{"compound": "CaAgSF", "space_group": "P4/nmm", "method": "ML-r2SCAN", "real part of the refractive index": 2.22}
{"compound": "LaNbO4", "space_group": "C2/c", "method": "ML-HSE06", "real part of the refractive index": 2.04}
{"compound": "Ba2MoO5", "space_group": "Pna2_1", "method": "ML-HSE06", "real part of the refractive index": 2.00}
{"compound": "CaNb2Bi2O9", "space_group": "Pca2_1", "method": "ML-r²SCAN, of the electrons alone, at long wavelengths", "real part of the refractive index": 2.30}
{"compound": "NdTaO4", "space_group": "C2/c", "method": "ML-r2SCAN", "real part of the refractive index": 2.07}
{"compound": "Sr3Ca3In4O12", "space_group": "P2_1/m", "method": "ML-r2SCAN", "real part of the refractive index": 1.98}
{"compound": "KHoTeSe", "space_group": "Pbca", "method": "ML-r²SCAN and r²SCAN+rVV10", "real part of the refractive index": 2.37}
{"compound": "Ba9Y2Si6O24", "space_group": "R-3", "method": "ML-r2SCAN", "real part of the refractive index": 1.80}